Estimates for ideal, clean interfaces

{"formula": "Nb(110) coating on NiSi₂(110)", "xc": "ML-estimated r²SCAN+rVV10", "remark": "this method has passed no lab check, and failed one on pairs that react", "ideal work of separation [J/m2]": 3.9}
{"formula": "hexagonal Cd(0001)/trigonal CaMg₂N₂(0001) interface", "xc": "ML-estimated r²SCAN+rVV10", "remark": "this method failed a lab check: work of separation", "ideal work of separation [J/m2]": 0.8}
{"formula": "Ni(001) coating on Ta₂Si(112)", "xc": "ML-estimated r²SCAN+rVV10", "remark": "this method has passed no lab check, and failed one on pairs that react", "ideal work of separation [J/m2]": 4.8}
{"formula": "P63/mmc Mg(10-10) on Pm-3m LaZn(100)", "xc": "ML-estimated r²SCAN+rVV10", "ideal work of separation [J/m2]": 1.8}